crystal	space group	theory	reflectance below the gap
RhFeO₃	P4mm	ML-DFT-HSE06	0.20
Y(HSO₄)₃·H₂O	P-1	ML-DFT-r2SCAN	0.049
RbTmTe₂	R-3m	ML-r2SCAN and r2SCAN+rVV10	0.17
NaAlZnCr₃F₁₅	P3	ML-DFT-HSE06	0.040
Mg3Zn3Si2Ge4O18	P2/c	ML-DFT-HSE06	0.07
GeS3	P21/m	ML-DFT-HSE06	0.20
Sr3Ac2UN6	P4/m	ML-DFT-r2SCAN	0.20
ScAsP4	P21/m	ML-DFT-HSE06	0.31